Calculated results with some random noise added

* monoclinic ZrO2, substitutional Ge on the Zr site paired with one Mg atom in place of a host Zr atom at nearest-neighbour distance: approximate HSE06 binding energy (positive if they attract) (Ge_Zr(0) + Mg_Zr(-2) → Ge_Zr–Mg_Zr(-2)) 0.38 eV
* monoclinic HfO2, Ca on Hf's site next to Si on Hf's site: approximate HSE06 binding energy when E_F lies at mid-gap 0.71 eV
* beta-SiC, nearest-neighbour configuration of one B atom in place of a host Si atom and the Al_Si substitutional defect: approximate HSE06 complex binding energy, Al_Si(-1) + B_Si(0) → Al_Si–B_Si(-1) 0.39 eV
* bulk hexagonal BN, O on the N sublattice immediately neighbouring C occupying one B site: approximate HSE06 binding energy (positive if they attract) (C_B(-1) + O_N(-1) → C_B–O_N(-2)) 1.84 eV